## Rb9La4Y2NbS16 [P3m1, No. 156]
ML-r²SCAN+rVV10 results
shear modulus G: 22 GPa

## LiPd6Pb intermetallic [Fm-3m, No. 225]
ML-r²SCAN results
shear modulus G: 34 GPa

## Sr2NbAsO6 [P-1, No. 2]
ML-r²SCAN results
shear modulus G: 43 GPa

## Al3GeSe2 [P3m1]
ML-r²SCAN+rVV10 results
shear modulus G: 19 GPa

## HoCo2Ge2 (holmium cobalt germanide) [I4/mmm, No. 139]
ML-r²SCAN results
shear modulus G: 79 GPa

## Zr4Sc20Al9 intermetallic [P3m1, No. 156]
ML-r²SCAN results
shear modulus G: 49 GPa

## LiMg6InSe8 [Imm2]
ML-r²SCAN+rVV10 results
shear modulus G: 17 GPa

## RbCaIrH6 [F-43m]
ML-r²SCAN results
shear modulus G: 22 GPa

## Ti5Au intermetallic [Cmmm, No. 65]
ML-r²SCAN results
shear modulus G: 50 GPa

## ScTa2Ga4 intermetallic [I4/mmm, No. 139]
ML-r²SCAN results
shear modulus G: 84 GPa

## SnAs2O6(OH)2 [C2/m]
ML-r²SCAN+rVV10 results
shear modulus G: 28 GPa

## LiV2Cd3FeRhO11 [R-3c]
ML-r²SCAN+U results
shear modulus G: 44 GPa

## La3Y15FeNiP22 [R3m, No. 160]
ML-r²SCAN results
shear modulus G: 49 GPa

## In3CoO6 (indium cobalt oxide) [Cmc21, No. 36]
ML-r²SCAN+rVV10 results
shear modulus G: 54 GPa

## Sr4GeN4 [P-1, No. 2]
ML-r²SCAN results
shear modulus G: 36 GPa

## Ca3Ti4O8 [Cmcm]
ML-r²SCAN results
shear modulus G: 86 GPa

## NiIn2Sb3 (nickel indium antimonide) [C2/c, No. 15]
ML-r²SCAN results
shear modulus G: 24 GPa

## Hf10Ti6Mn4Nb15 intermetallic [P21/c, No. 14]
ML-r²SCAN results
shear modulus G: 40 GPa

## Zr8Te2S [C2/m, No. 12]
ML-r²SCAN results
shear modulus G: 43 GPa

## TiRh2Cu intermetallic [Pmmn, No. 59]
ML-r²SCAN results
shear modulus G: 77 GPa

## GeIr2O7 [P-3m1, No. 164]
ML-r²SCAN+rVV10 results
shear modulus G: 100 GPa

## RbVOF3 [Pbam]
ML-r²SCAN+U results
shear modulus G: 20 GPa

## Ca2Ag9Sn intermetallic [R-3m, No. 166]
ML-r²SCAN results
shear modulus G: 21 GPa

## Zr2InN MAX phase
ML-r²SCAN results
shear modulus G: 88 GPa

## Zn3AsSe2 [P63mc, No. 186]
ML-r²SCAN+rVV10 results
shear modulus G: 22 GPa

## Mn2Zn2GaSbRh [Pmmm, No. 47]
ML-r²SCAN results
shear modulus G: 47 GPa

## Mg2Al3TiS8 [R-3m]
ML-r²SCAN results
shear modulus G: 33 GPa

## CaMg2Sn3 intermetallic [Cmmm, No. 65]
ML-r²SCAN results
shear modulus G: 17 GPa

## strontium dioxide [Pnma, No. 62]
ML-r²SCAN results
shear modulus G: 40 GPa

## La9Zr3In16B16 (lanthanum zirconium indium boride) [I41/amd, No. 141]
ML-r²SCAN results
shear modulus G: 55 GPa

## FeCuSn [P-62m]
ML-r²SCAN results
shear modulus G: 39 GPa

## V3Ni4Ir3Pt8 intermetallic [P-6m2, No. 187]
ML-r²SCAN results
shear modulus G: 110 GPa